Calculated results with some random noise added

1. diamond cubic Si in Fd-3m, nearest-neighbour pair of the Si monovacancy and Ge on the Si sublattice: approximate HSE06 binding energy associated with Ge_Si(0) + v_Si(+1) → Ge_Si–v_Si(+1) 0.57 eV
2. monoclinic HfO2, one H atom in an interstitial position and an interstitial H atom on neighbouring sites: approximate HSE06 binding energy (attraction positive) for H_i(-1) + H_i(+1) → H_i–H_i(0) 1.01 eV
3. rhombohedral LaAlO3, Ca_La-V_O complex: approximate HSE06 complex binding energy for total charge -1 0.61 eV
4. rutile GeO2, As on Ge's site next to Si on Ge's site: approximate HSE06 binding energy (positive if they attract) (Fermi level at the conduction band's bottom) 0.3 eV